| Crystal | Space group | System | Functional | Remark | Result |
|---|---|---|---|---|---|
| MgMn₂Ru₅ | I4/mmm | - | ML-r²SCAN | - | formation energy from the elements 0.03 eV per atom |
| Sr₀.₅Pb₀.₅SnO₃/CaSn₀.₅Ge₀.₅O₃ heterojunction grown on K₀.₅Na₀.₅NbO₃(001) | - | - | an ML model of a dielectric-dependent hybrid + SOC | this method failed a lab check | conduction band lineup (second layer measured from the first layer) -0.11 eV |
| ZrAl/a-SiO₂ interface | - | - | ML-r²SCAN | a learned potential made the glass; this method failed a lab check | Φm,eff 3.87 eV |
| CaTiIn₂Ni | P6₃mc | - | ML-r²SCAN | - | predicted bandgap energy 0.00 eV |
| TaON(100) grown on InGa₃N₄(010) [wurtzite (11-20)] | - | - | ML-r2SCAN+rVV10 | this method failed a lab check | work per unit area to separate the interface into two free surfaces 2.38 J m-2 |
| Zn₂FePRu₄ | I4̄2m | - | ML-r²SCAN | - | elastic shear modulus 97 GPa |
| LiHo₃GeS₇ | P6₃ | neutral vacancy on the Li sublattice (V_{Li}), Li-rich | ML-r2SCAN+rVV10 | - | defect formation enthalpy ΔHf 3.57 eV |
| GaAs0.5625Sb0.4375/Al0.875Ga0.125P on AlAs0.5625Sb0.4375(001) | - | - | ML-HSE06 + SOC | this method failed a lab check | conduction band lineup (second layer measured from the first layer) -0.18 eV |
| SiPOF5 | P21/m | - | ML-r2SCAN+rVV10 | - | electron effective mass m* 2.61 mₑ |
| amorphous B81Cr19 oxide | - | - | ML-r²SCAN | a learned potential made the glass | static relative permittivity 5.12 |
| MoNiIr₆ | P6̄m2 | - | ML-r²SCAN | - | bulk modulus K 346 GPa |
| Ba2TiO4 | Fmm2 | - | ML-r²SCAN | - | αV/3 at room temperature 12.1 10⁻⁶/K |